Estimated by a model fitted to DFT

beta-trisilicon tetranitride, interstitial vanadium complexed with an oxygen substitutional on nitrogen by ML-predicted HSE06 hybrid DFT (remark: shallow levels aren't counted) => (2−/3−) triple acceptor level above the valence band 5.6 eV
germanium, Be(i)–Bi(Ge) pair by surrogate HSE06 hybrid DFT => association energy (positive = bound) for Fermi level in the middle of the gap 0.42 eV
orthorhombic disilicon dinitride oxide, nitrogen-vacancy-assisted migration of nitrogen-site sulfur, doubly negative by estimated HSE06 hybrid DFT => migration barrier 5 eV
wurtzite GaN in P63mc, Fe on Ga's site next to Mo on Ga's site by estimated HSE06 hybrid DFT => association energy (positive = bound) for (Fe(Ga)-Mo(Ga))¹⁻ formed from Fe(Ga)¹⁻ + Mo(Ga)⁰ 0.29 eV
α-Al2O3 in R-3c, vacancy of Al next to interstitial Na by estimated HSE06 hybrid DFT (remark: shallow levels aren't counted) => (2+/1+) double donor level above the valence band 0.48 eV
SiC in P63mc, Ca migration by the vacancy mechanism, 4H, on C's site, paired with a vacancy of C, charge +2 by surrogate r2SCAN meta-GGA => migration barrier 4.91 eV
zinc-blende AlAs in F-43m, Li on Al's site next to Li on Al's site by surrogate HSE06 hybrid DFT (remark: shallow levels aren't counted) => (2−/3−) triple acceptor level above the valence band 1.16 eV
MgO in Fm-3m, Cl on O's site next to N on O's site by ML-estimated HSE06 hybrid DFT => association energy (positive = bound) for (Cl(O)-N(O))¹⁺ formed from Cl(O)¹⁺ + N(O)⁰ 0.16 eV
beta-gallium sesquioxide in C2/m, interstitial vanadium complexed with a hafnium substitutional on gallium by estimated HSE06 hybrid DFT => association energy (positive = bound) for (Hf(Ga)-vanadium(i))³⁺ formed from Hf(Ga)¹⁺ + vanadium(i)²⁺ -0.84 eV
rutile titanium(IV) oxide in P4_2/mnm, V(O)–Ba(Ti) pair by estimated HSE06 hybrid DFT => association energy (positive = bound) for (Ba(Ti)-V(O))²⁺ formed from Ba(Ti)⁰ + V(O)²⁺ 0.98 eV
bixbyite scandium sesquioxide, diffusion of interstitial cobalt, net charge 0 by estimated r2SCAN meta-GGA => migration barrier 0.73 eV
GeO2 in P3121, Y migration by the interstitial mechanism, α-quartz, charge +3 by ML-r2SCAN meta-GGA => migration barrier 0.53 eV
hexagonal La2O3 in P-3m1, F on O's site next to In on La's site by ML-estimated HSE06 hybrid DFT => association energy (positive = bound) for (F(O)-In(La))¹⁻ formed from F(O)¹⁺ + In(La)²⁻ 0.59 eV
elemental silicon, Li(i)–Ag(Si) pair by ML-HSE06 hybrid DFT (remark: shallow levels aren't counted) => (0/1−) acceptor level above the valence band 0.77 eV
monoclinic HfO2 in P21/c, Nb on Hf's site next to P on O's site by ML-predicted HSE06 hybrid DFT => association energy (positive = bound) for (Nb(Hf)-P(O))⁶⁺ formed from Nb(Hf)¹⁺ + P(O)⁵⁺ -0.78 eV
In2O3 in Ia-3, Co migration by the interstitial mechanism, bixbyite, charge 0 by estimated r2SCAN meta-GGA => migration barrier 0.59 eV